Surrogate-model predictions for possibly hypothetical materials.

hexagonal AgScO2 [P63/mmc]
functional: ML-r2SCAN
hole polaron mass: 3.17 m_e

rhombohedral NiSn(PO4)2 [R3]
functional: ML-r²SCAN+U
elastic constant (C33): 158 GPa

tetragonal Zn2TiAl5 [I4/mmm]
functional: ML-r2SCAN
highest plasma frequency: 5.55 eV

cubic TaFe4Ir [F-43m]
functional: ML-r2SCAN
resistivity times mean free path: 13.4 ×10⁻¹⁶ Ω m²

monoclinic BTaO4 [C2/c]
functional: ML-r2SCAN
mean phonon frequency: 527 cm-1

Sr2CuRhO6 [C2/m]
functional: ML-r2SCAN
distance to the next conduction band of its spin: 0.08 eV

cubic Na2KTlCl6 [Fm-3m]
functional: ML-r²SCAN+rVV10
predicted least direct gap: 2.97 eV

cubic ordered In0.75Ga0.25As [P-43m], Sn incorporated on the In sublattice (Sn_In), in the growth that favours it most
functional: ML-r²SCAN+rVV10 with HSE06 band edges
remark: further charges may be stable
formation energy with Fermi level at valence band top (charge 0): 0.05 eV

TbSc5Zr4 [Pm]
functional: ML-r2SCAN
daylight through a 10 nm film: 22.1 %

Ga9Te71Se20 glass
functional: ML-r²SCAN+rVV10
remark: a learned potential made the glass
mean coordination: 2.4

tetragonal LiSi2B [P42/nmc]
functional: ML-r²SCAN+SOC
r2SCAN gap with the coupling: 1.22 eV

Ta (110)/rock salt-structured TiC (001) stack
functional: ML-r²SCAN+rVV10
remark: this method failed a lab check
work of adhesion (at most twice the metal's surface energy): 4.02 J/m²